- non-crystalline Sc47As46Te7: ML-r²SCAN+rVV10 (remark: a learned potential made the glass) elastic modulus (E) 70 GPa